Formula & Symmetry & Method & Phonon cutoff frequency [cm^-1] \\
\hline
Na$_{3}$Gd$_{9}$O$_{3}$(BO$_{3}$)$_{8}$ & P$\bar{6}$2m, no. 189 & ML-r²SCAN & 1448 \\
Fe$_{3}$BO$_{2}$F$_{6}$ & P4mm, no. 99 & ML-r2SCAN+U & 1270 \\
Ga35CrN36 & Cm & ML-r2SCAN+rVV10 & 762 \\
Na$_{3}$MoO$_{3}$F$_{3}$ & R3, no. 146 & ML-r²SCAN & 954 \\